These calculated values have been blurred a little, so none is exact

baddeleyite-type HfO2, substitutional strontium on the hafnium site adjacent to a hydrogen interstitial by approximate HSE (remark: the host may rearrange around Sr_Hf(0)) => pair binding energy for neutral pair from neutral constituents (energy cost of separating the pair) 4.57 eV